Pu$_3$Si$_2$S [Pmmn, orthorhombic] was studied in ML-r²SCAN, where its estimated band-gap energy equals 0.00 eV.
Within ML-r²SCAN, Li$_{17}$Zr$_9$N$_{17}$ [P3m1, trigonal] is found to have a heat of formation of -1.30 eV per atom.